# ML estimates for known or invented materials

Compound; Space group; System; Method; Remark; Result
AuF; I41/amd; -; ML-r2SCAN and r2SCAN+rVV10; -; εs 6.55
Pnma CsPbBr3 (010) deposited on Pnma BaH2 (001), lattice match 2; -; -; ML-r2SCAN+rVV10; this method failed a lab check; ideal work of separation (W_sep) 0.85 J/m²
monoclinic B3 La1 Mo1; P21/m, monoclinic; -; ML-DFT (r2SCAN); -; plasma energy ħω_p 3.24 eV
tetragonal Au1 O4 Sb1(213) slab; I41/a, tetragonal; -; an ML model of the study of adsorption in HSE06+D4 (starting from r2SCAN+rVV10's structures); -; S adsorption energy (HSE06+D4) -0.25 eV
rhodium containing dissolved bromine at 850 kelvin; -; -; ML-DFT (r2SCAN); -; ΔG_seg (bulk → GB) -1.35 eV
Ru (0001)/LaScO3 (100); -; -; ML-r2SCAN+rVV10; this method failed a lab check; separation work 1.68 J/m²
hexagonal lanthanum; P63/mmc, hexagonal; dilute Mn dopant; ML-DFT (r2SCAN); -; solution energy relative to the elemental solute 0.63 eV
rhombohedral Br6 Cl6 Cs3 Cu3 Rb1 Sn1; R-3, rhombohedral; -; ML-hybrid DFT (HSE06); -; estimated bandgap energy 0.15 eV
triclinic Cl1 Gd1 O3 Ti1; P-1, triclinic; -; ML-GW (G0W0@r2SCAN); -; estimated bandgap energy 5.70 eV
hexagonal Sr1 Zn2(11-20) slab; P6/mmm, hexagonal; -; ML-RPBE; -; DFT-RPBE adsorption energy E_ads of N -0.03 eV
amorphous Ge29As7S35Te29; -; -; an ML model of a learned potential; -; density (d) 4.04 g/cc
rhombohedral C4 Pt1 S9 Ta8 Tm1; R-3m, rhombohedral; -; ML-DFT (r2SCAN); -; bulk modulus B 109 GPa
orthorhombic Pd3 Se8 Ta2; Pbam, orthorhombic; Cl incorporated on the Se sublattice, in the growth that favours it most; ML-r2SCAN with HSE06 band edges; further charges may be stable; defect formation energy E^f for a mid-gap Fermi level 0.48 eV
monoclinic P4 Ti3 V7; C2/m, monoclinic; -; ML-DFT (r2SCAN); -; estimated bandgap energy 0.00 eV
GaAsTeSe glass (atomic ratio Ga:As:Te:Se = 16:30:44:10); -; -; ML-r2SCAN+D3; a learned potential made the glass; estimated bandgap without tail states 1.13 eV
amorphous SiO2/HfO2 with a dipole layer of Yb oxide; -; -; ML-DFT (r2SCAN); "a learned potential made the glass; this method failed a lab check; the HfO2 is largely crystalline"; Vt shift -0.253 V